Estimated by a model fitted to DFT

Compound & Theory & Remark & Work per unit area to separate the interface into two free surfaces [J/m2] \\
\hline
Ti$_{5}$Si$_{3}$(10$\bar{1}$0) on Ag(110) & ML-estimated r²SCAN+rVV10 & - & 3 \\
ScPt$_{3}$(110) on LaTaO$_{4}$(100) & ML-estimated r²SCAN+rVV10 & this method failed a lab check: work of separation & 1.9 \\
Na$_{2}$S(111) on tetragonal BaTiO$_{3}$(210) & ML-estimated r²SCAN+rVV10 & - & 0.9 \\
CsBr(110) on Ba$_{3}$W$_{2}$O$_{9}$(01$\bar{1}$2) & ML-estimated r²SCAN+rVV10 & - & 0.5 \\
F-43m ZnSe(110) on R-3c AlF3(10-14) & ML-estimated r²SCAN+rVV10 & - & 0.5 \\
4H SiC(11-20) on Fm-3m Cs2PtCl6(100) & ML-estimated r²SCAN+rVV10 & - & 0.4 \\
Fd-3m YNi2(111) on I4/mmm Hf3Te2(001) & ML-estimated r²SCAN+rVV10 & - & 1.5 \\
YAg(100) on Rb$_{2}$S$_{3}$(010) & ML-estimated r²SCAN+rVV10 & this method failed a lab check: work of separation & 3.3 \\